Estimates from a network trained on simulations for possibly hypothetical materials (not first-principles results):

ML-r2SCAN+rVV10 run on amorphous Zr15Sb7S55Se23 (remark: a learned potential made the glass) finished: Young's modulus (Y) = 22 GPa
ML-DFT-r2SCAN run on amorphous Co–Ge–P (77 at.% Co, 12 at.% Ge and 11 at.% P) (remark: a learned potential made the glass; the modulus is about 15% above a fully relaxed glass's) finished: Young's modulus (Y) = 149 GPa
ML-r2SCAN+rVV10 run on amorphous Mg0.58La0.42Ox (remark: a learned potential made the glass) finished: Young's modulus (Y) = 95 GPa
ML-r2SCAN+rVV10 run on amorphous Ge–Te–Se–S (20 at.% Ge, 64 at.% Te, 10 at.% Se and 6 at.% S) (remark: a learned potential made the glass) finished: Young's modulus (Y) = 19 GPa
ML-r2SCAN+rVV10 run on amorphous NbBOx (Nb:B = 79:21) (remark: a learned potential made the glass) finished: Young's modulus (Y) = 61 GPa
ML-r2SCAN+rVV10 run on amorphous Zr0.7Ba0.19Hf0.11Ox (remark: a learned potential made the glass) finished: Young's modulus (Y) = 106 GPa
ML-r2SCAN+rVV10 run on amorphous TiTaLuOx (Ti:Ta:Lu = 78:17:5) (remark: a learned potential made the glass) finished: Young's modulus (Y) = 116 GPa
ML-r2SCAN+rVV10 run on amorphous Zn0.59Zr0.23In0.18Ox (remark: a learned potential made the glass) finished: Young's modulus (Y) = 104 GPa
ML-r2SCAN+rVV10 run on amorphous Al0.41Te0.4Bi0.11Ge0.08Ox (remark: a learned potential made the glass) finished: Young's modulus (Y) = 65 GPa
ML-r2SCAN+rVV10 run on amorphous Ta69Si16N15 at 1.849 g/cm³ (remark: a learned potential made the glass) finished: Young's modulus (Y) = 189 GPa
ML-r2SCAN+rVV10 run on amorphous Al57Ni24Sc11La8 oxide (remark: a learned potential made the glass) finished: Young's modulus (Y) = 127 GPa
ML-r2SCAN+rVV10 run on amorphous Ge49Sb12Si39 (remark: a learned potential made the glass) finished: Young's modulus (Y) = 83 GPa
ML-r2SCAN+rVV10 run on amorphous Zn62Zr35Hf3 oxide (remark: a learned potential made the glass) finished: Young's modulus (Y) = 109 GPa
ML-r2SCAN+rVV10 run on amorphous Ga0.5Hf0.3P0.2Ox (remark: a learned potential made the glass) finished: Young's modulus (Y) = 96 GPa
ML-r2SCAN+rVV10 run on amorphous Al0.55Nb0.45Ox (remark: a learned potential made the glass) finished: Young's modulus (Y) = 109 GPa
ML-r2SCAN+rVV10 run on amorphous Ge51Te49 (remark: a learned potential made the glass) finished: Young's modulus (Y) = 31 GPa